Approximate values from a learned model for materials that may not exist (not first-principles results):

- Si$_5$W$_6$ [Ibam, no. 72], tungsten vacancy hopping, path: the easiest: ML-r2SCAN on a learned potential's paths E$_{mig}$ 3.21 eV
- CsMnO$_4$ (010) [Pnma, no. 62], from the bulk band edges: ML-DFT-r2SCAN valence band maximum below the vacuum level 7.58 eV